Rough figures, taken from calculations and perturbed at random.

Property: E(d = 5.55 Å) − E(nearest pair) for q = 0 (lowest found); system: Sn(Ge)-Sn(Ge) in zinc blende Si0.5Ge0.5 (an ordered alloy) (remark: Sn_Ge–Sn_Ge(0) can rearrange into a lower defect); approximate DFT-r2SCAN value: -0.1 eV.
For P(Si)-F(i) in alpha-quartz SiO2 (P3221, trigonal) (remark: P_Si–F_i(0) is lower with its parts further apart; F_i can rearrange into a lower defect), the binding energy E_b (P(Si)^1+ + F(i)^1- ⇌ (P(Si)–F(i))^0, positive means attraction) expected from approximate DFT-HSE06 is 1.27 eV.
Here the (0/1−) CTL above the VBM for N on B's site next to interstitial H in h-BN (P63/mmc) (remark: the host may rearrange around N_B–H_i(-1)) is given by approximate DFT-r2SCAN as about 3.03 eV.
In approximate DFT-HSE06, the binding energy E_b (neutral defects, positive means attraction) associated with Cl(O)-Si(Al) in alpha-Al2O3 is about 3.2 eV.
Within approximate DFT-HSE06, the (0/1−) CTL below the CBM for Ge(C)-O(C) in diamond (C) comes to about 2.20 eV.
We report the approximate r2SCAN with HSE06 band edges Schottky barrier height for holes for PtSi on Si(110), with segregated Se (remark: this method failed its lab check) as 1.0 eV.
For cubic Ca (110) on top of tetragonal W5Si3 (110), we find the approximate r2SCAN+rVV10 work of separation to be 1.91 J/m².
For reference, the approximate r2SCAN+rVV10 with HSE06 band edges barrier height for electrons going from BN to MgS for cubic MgS (100) on a hexagonal BN (0001) substrate is -0.8 eV.
For the metastable (1−/2−) CTL above the VBM for Mg on Sc's site next to Zr on Sc's site in cubic Sc2O3 (Ia-3), the approximate PBE0 value is about 5.97 eV.
Approximate DFT-r2SCAN | migration of the Sb interstitial in ordered crystalline ZnGaInO4 (+5 charge state) (remark: In r2SCAN a form with the displaced host atom further from the guest, or the host further rearranged, lies up to 0.8 eV below the lowest compact form; The lowest form's or the saddle's largest moves, in the smaller cell and then in HSE06, add up to over 0.8 Å, so HSE06's value is less sure) | migration energy (E_m) parallel to [0 1 0] | about 2.63 eV
This section concerns Al(Zr)-Ga(Hf) in ordered Hf0.5Zr0.5O2 (Pc, monoclinic, an ordered alloy) (remark: the host may rearrange around Al_Zr–Ga_Hf(+1); the host may rearrange around Al_Zr–Ga_Hf(0)), whose (1+/0) CTL below the CBM in approximate DFT-HSE06 is 4.7 eV.
Note that the approximate DFT-HSE06 (2+/1+) CTL below the CBM for Lu on Hf's site next to Y on Hf's site in monoclinic HfO2 (P21/c) (remark: the host may rearrange around Lu_Hf–Y_Hf(+2); the host may rearrange around Lu_Hf–Y_Hf(+1)) is about 6.0 eV.
When the Ru (10-11) GB + O interstitial (site #2) is treated with approximate r2SCAN (Ansatz, on a learned potential's structure, coarse mesh), the segregation energy per point defect is -1.83 eV.
The approximate r2SCAN+rVV10 with HSE06 band edges number for the barrier height for holes going from WSe2 to MoS2 of P63/mmc WSe2(0001) on R3m MoS2(0001) is 1.20 eV.
The value we adopt for the approximate r2SCAN+rVV10 with HSE06 band edges Schottky barrier height for holes of P4/mmm Sr2Nb5O9(001) on C2/m Ga2O3(100) (remark: this method failed a lab check: a barrier's change between two metals on one substrate) is about 3.6 eV.
